TaRh3 on AlN(0001) / ML-r²SCAN with HSE06 band edges (remark: this method failed a lab check) / n-type Schottky barrier 3.25 eV